* monoclinic Sr<sub>2</sub>NpNiSnS<sub>6</sub> in Cc, at 300 K: ML-r²SCAN Γ<sub>4ph</sub> as a percentage of Γ<sub>total</sub> for heat-carrying phonons 9.3
* tetragonal BiScO<sub>4</sub> in I4<sub>1</sub>md, at 300 K: ML-r2SCAN+U Γ<sub>4ph</sub> as a percentage of Γ<sub>total</sub> for heat-carrying phonons 4.41
* Ca6TcO8 in Imm2, at 300 K: ML-r²SCAN Γ<sub>4ph</sub> as a percentage of Γ<sub>total</sub> for heat-carrying phonons 4.61
* monoclinic LiBaGaN<sub>2</sub> in P2<sub>1</sub>/c, at 300 K: ML-r²SCAN Γ<sub>4ph</sub> as a percentage of Γ<sub>total</sub> for heat-carrying phonons 6.7
* orthorhombic LiZn(SiO<sub>3</sub>)(OH) in Pmn2<sub>1</sub>, at 300 K: ML-r²SCAN Γ<sub>4ph</sub> as a percentage of Γ<sub>total</sub> for heat-carrying phonons 11.1
* orthorhombic Sm<sub>2</sub>HfSe<sub>5</sub> in Cmcm, at 300 K: ML-r²SCAN Γ<sub>4ph</sub> as a percentage of Γ<sub>total</sub> for heat-carrying phonons 8.2
* triclinic BaAsP<sub>2</sub> in P-1, at 300 K: ML-r²SCAN Γ<sub>4ph</sub> as a percentage of Γ<sub>total</sub> for heat-carrying phonons 6.1
* monoclinic Zn<sub>2</sub>Y(BO<sub>3</sub>)<sub>2</sub>Br in P2<sub>1</sub>/m, at 300 K: ML-r²SCAN Γ<sub>4ph</sub> as a percentage of Γ<sub>total</sub> for heat-carrying phonons 18.6
* Cu4PdSi2S7 in C2, at 300 K: ML-r²SCAN Γ<sub>4ph</sub> as a percentage of Γ<sub>total</sub> for heat-carrying phonons 14.2
* triclinic Er<sub>2</sub>Zn(SO<sub>4</sub>)<sub>2</sub>(TeO<sub>3</sub>)<sub>2</sub> in P-1, at 300 K: ML-r²SCAN Γ<sub>4ph</sub> as a percentage of Γ<sub>total</sub> for heat-carrying phonons 22.2
* monoclinic AlVIn<sub>2</sub>PF<sub>12</sub> in Cc, at 300 K: ML-r2SCAN+U Γ<sub>4ph</sub> as a percentage of Γ<sub>total</sub> for heat-carrying phonons 24.7
* CaSrHf2N4 in P4mm, at 300 K: ML-r²SCAN Γ<sub>4ph</sub> as a percentage of Γ<sub>total</sub> for heat-carrying phonons 15.3
* orthorhombic Y<sub>2</sub>TiO<sub>5</sub> in Pnma, at 300 K: ML-r²SCAN Γ<sub>4ph</sub> as a percentage of Γ<sub>total</sub> for heat-carrying phonons 3.11
* La6MgGe2S14 in P3, at 300 K: ML-r²SCAN Γ<sub>4ph</sub> as a percentage of Γ<sub>total</sub> for heat-carrying phonons 4.19
* triclinic Li<sub>4</sub>Cr<sub>3</sub>RhF<sub>16</sub> in P1, at 300 K: ML-r²SCAN Γ<sub>4ph</sub> as a percentage of Γ<sub>total</sub> for heat-carrying phonons 12.7
* orthorhombic BaTm<sub>2</sub>S<sub>4</sub> in Pnma, at 300 K: ML-r2SCAN+rVV10 Γ<sub>4ph</sub> as a percentage of Γ<sub>total</sub> for heat-carrying phonons 4.21
* La12Ni2Sn5Te18 in C2/m, at 300 K: ML-r2SCAN+rVV10 Γ<sub>4ph</sub> as a percentage of Γ<sub>total</sub> for heat-carrying phonons 9.8
* Gd2SiO4Te in Pbcm, at 300 K: ML-r²SCAN Γ<sub>4ph</sub> as a percentage of Γ<sub>total</sub> for heat-carrying phonons 7.0
* rhombohedral SrGeF<sub>2</sub> in R-3m, at 300 K: ML-r²SCAN Γ<sub>4ph</sub> as a percentage of Γ<sub>total</sub> for heat-carrying phonons 13.2
* triclinic AgCdNi<sub>2</sub>(BO<sub>3</sub>)<sub>2</sub>F in P-1, at 300 K: ML-r²SCAN Γ<sub>4ph</sub> as a percentage of Γ<sub>total</sub> for heat-carrying phonons 17.1
* monoclinic NaMn(SO<sub>4</sub>)(OH) in P2<sub>1</sub>/c, at 300 K: ML-r2SCAN+U Γ<sub>4ph</sub> as a percentage of Γ<sub>total</sub> for heat-carrying phonons 18.8
* cubic Y<sub>2</sub>CdSe<sub>4</sub> in Fd-3m, at 300 K: ML-r2SCAN+rVV10 Γ<sub>4ph</sub> as a percentage of Γ<sub>total</sub> for heat-carrying phonons 11.5
* hexagonal LiBe(CO<sub>3</sub>)(OH) in P6<sub>3</sub>mc, at 300 K: ML-r²SCAN Γ<sub>4ph</sub> as a percentage of Γ<sub>total</sub> for heat-carrying phonons 22.8
* orthorhombic Dy<sub>4</sub>VSn<sub>4</sub>O<sub>16</sub> in P2<sub>1</sub>2<sub>1</sub>2, at 300 K: ML-r²SCAN Γ<sub>4ph</sub> as a percentage of Γ<sub>total</sub> for heat-carrying phonons 8.0